A fitted model's guesses (not simulated directly):

We ran ML-r²SCAN+rVV10 with HSE06 band edges on a P-3m1 TiSe2(0001)/Fm-3m NaH(100) Schottky contact (remark: this method failed a lab check) and found that its electron barrier is 4.37 eV.

When a Pm-3m NiAl(110)/Pm-3m Ba3PN(100) Schottky contact, fit 3 is calculated with ML-r²SCAN+rVV10 with HSE06 band edges (remark: this method failed a lab check), the electron barrier is 0.31 eV.

When C2/m NbSb2(20-1) on Fm-3m BaO(100) is calculated with ML-r²SCAN+rVV10 with HSE06 band edges (remark: this method failed a lab check), the electron barrier is 1.69 eV.

When a P6_3/mmc Ti2GaN(0001)/6H SiC(0001)B Schottky contact is calculated with ML-r²SCAN+rVV10 with HSE06 band edges (remark: this method failed a lab check), the electron barrier is 0.40 eV.

We ran ML-r²SCAN+rVV10 with HSE06 band edges on an I4/mmm La2BiO2(101)/P4/mmm K2PdCl4(001) Schottky contact (remark: this method failed a lab check) and found that its electron barrier is 0.36 eV.

We ran ML-r²SCAN+rVV10 with HSE06 band edges on an I4/mcm Ta2Ni(110)/P4_2/mnm ZnF2(110) Schottky contact (remark: this method failed a lab check) and found that its electron barrier is 0.99 eV.

When an I4/mcm Ir3Si(101)/Pn-3m Cu2O(110) Schottky contact is calculated with ML-r²SCAN+rVV10 with HSE06 band edges (remark: this method failed a lab check), the electron barrier is 1.07 eV.

We ran ML-r²SCAN+rVV10 with HSE06 band edges on a Fm-3m Ag(100)/P6_3/mmc GaSe(0001) Schottky contact (remark: this method failed a lab check) and found that its electron barrier is 0.26 eV.

We ran ML-r²SCAN+rVV10 with HSE06 band edges on Pm-3m HoTl(110) on F-43m BeSe(110) (remark: this method failed a lab check; 4f levels left out) and found that its electron barrier is 1.17 eV.

We ran ML-r²SCAN+rVV10 with HSE06 band edges on a Fm-3m Al(111)/I4/mmm Sr4P2O(001) Schottky contact, fit 3 (remark: this method failed a lab check) and found that its electron barrier is 0.45 eV.

When a P4_2/mnm IrO2(100)/C2/c Y2SiO5(10-1) Schottky contact is calculated with ML-r²SCAN+rVV10 with HSE06 band edges (remark: this method failed a lab check), the electron barrier is 3.85 eV.

When a Pnma Ni2Ge(001)/Pnma Sr2Si(100) Schottky contact is calculated with ML-r²SCAN+rVV10 with HSE06 band edges (remark: this method failed a lab check), the electron barrier is 0.32 eV.

We ran ML-r²SCAN+rVV10 with HSE06 band edges on a Pm-3m AuZn(110)/P4/mmm Ca3BN3(110) Schottky contact (remark: this method failed a lab check) and found that its electron barrier is 0.61 eV.

When P-6m2 ZrTe(10-10) on Fm-3m NaBr(100), fit 2 is calculated with ML-r²SCAN+rVV10 with HSE06 band edges (remark: this method failed a lab check), the electron barrier is 3.17 eV.

When Cmcm FeAl6(001) on P41212 MgP4(100) is calculated with ML-r²SCAN+rVV10 with HSE06 band edges (remark: this method failed a lab check), the electron barrier is 0.81 eV.

When a Pm-3m ZrIr3(100)/Fm-3m NaI(100) Schottky contact is calculated with ML-r²SCAN+rVV10 with HSE06 band edges (remark: this method failed a lab check), the electron barrier is 1.53 eV.

When Pnma Co2Si(100) on F-43m SiC(110) is calculated with ML-r²SCAN+rVV10 with HSE06 band edges (remark: this method failed a lab check), the electron barrier is 0.81 eV.

When P63/mmc Ti(0001) on F-43m BP(110) is calculated with ML-r²SCAN+rVV10 with HSE06 band edges (remark: this method failed a lab check), the electron barrier is 1.03 eV.

We ran ML-r²SCAN+rVV10 with HSE06 band edges on P63/mmc La(0001) on P4mm PbTiO3(100) (remark: this method failed a lab check) and found that its electron barrier is 0.15 eV.

We ran ML-r²SCAN+rVV10 with HSE06 band edges on a P6_3/mmc Ti(0001)/P6_3mc MgTe(11-20) Schottky contact (remark: this method failed a lab check) and found that its electron barrier is 0.75 eV.

We ran ML-r²SCAN+rVV10 with HSE06 band edges on P42/mnm IrO2(110) on P4/nmm NdOBr(001) (remark: this method failed a lab check; 4f levels left out) and found that its electron barrier is 3.21 eV.

We ran ML-r²SCAN+rVV10 with HSE06 band edges on P63/mmc Ti2InN(0001) on C2/m As2Te3(100) (remark: this method failed a lab check) and found that its electron barrier is 0.31 eV.

We ran ML-r²SCAN+rVV10 with HSE06 band edges on Pm-3m Ti3AlC(110) on P-3m1 ZrS2(0001) (remark: this method failed a lab check) and found that its electron barrier is 0.21 eV.

When a R32 Ni3S2(01-12)/P-1 HfZrO4(001) [baddeleyite (001)] Schottky contact is calculated with ML-r²SCAN+rVV10 with HSE06 band edges (remark: this method failed a lab check), the electron barrier is 1.83 eV.